crystal & space group & system & theory & result \\
\hline
(100)-oriented monoclinic ordered HgSnAs$_{1.5}$Sb$_{0.5}$ surface & C2 & - & ML-r2SCAN meta-GGA & γ$_{surf}$ 0.37 J m⁻² \\
AuIrP & Fm-3m & (111) surface & ML-r2SCAN meta-GGA & E$_{vac}$ − E$_{F}$ 5.19 eV \\